Estimated by a model fitted to DFT

Within surrogate r2SCAN, diffusing Ni interstitials [+1] in 3C-SiC is found to have a hopping barrier for long-range diffusion of 1.82 eV.